Values estimated by a neural network for materials that may not exist (not simulated directly)

When the (10-3) surface of CuSiO3 (space group P-1) is calculated with ML-r2SCAN, the ionization potential (IP) is 6.68 eV.

We ran ML-r2SCAN on a (1 1 0)-oriented orthorhombic AlHf2O4N surface (space group Cmcm) and found that its ionization potential (IP) is 5.93 eV.

We ran ML-r2SCAN+rVV10 on a (1 0 0)-oriented cubic NaTaO3 surface (space group Pm-3m) and found that its ionization potential (IP) is 5.40 eV.

When a (1 1 -1)-oriented monoclinic KLaP2Se6 surface (space group P21/c) is calculated with ML-r2SCAN, the ionization potential (IP) is 5.54 eV.